Formula  Space group  Method  Formation energy from the elements [eV atom⁻¹]
Rb3LiTh2Te6  C2/m  ML-r2SCAN+rVV10  -1.42
In3AuTe2  Ibam  ML-r2SCAN+rVV10  -0.25
La3RuPt2In3  P-62m  ML-r²SCAN  -0.88
Sc2FeS  Pnma  ML-r2SCAN+rVV10  -0.98
NiMn2O6  P-31m  ML-r2SCAN+U  -1.42
Ag2TeAu6Se6  P21/m  ML-r2SCAN+rVV10  -0.05
KTh2Pt2Ca2N2  R-3m  ML-r2SCAN+rVV10  -1.14
Sr2Ta2Cr3WO12  C2/m  ML-r2SCAN+U  -2.73
Cs2ReBrCl5  I4mm  ML-r2SCAN+U  -1.60
La4ZnAl3  P4/mmm  ML-r²SCAN  -0.37
K6Ti2MnBi14  P3  ML-r2SCAN+U+rVV10  -0.35
Rh3S4  R-3m  ML-rev-vdW-DF2  -0.50